Approximate values from a learned model for possibly hypothetical materials.

According to ML-r2SCAN+rVV10, LaOCl(001) covered by Tl(0001) (remark: this method failed a lab check) has a work of separation of 0.29 J/m².
At the ML-r2SCAN level, TiC on Si(001), with segregated B shows an interface energy of 1.09 J/m².